ML-r2SCAN gives 2H delafossite silver aluminate a Tr(κ_L)/3 of the isotopically pure material at 300 K (BTE, r2SCAN functional) of 46 W/m·K. ML-r2SCAN+D4 predicts that GaSiS (space group P-3m1, no. 164) (temperature: 300) has a Tr(κ_L)/3 of the isotopically pure material at 300 K (BTE, r2SCAN functional) of 28.9 W/m·K.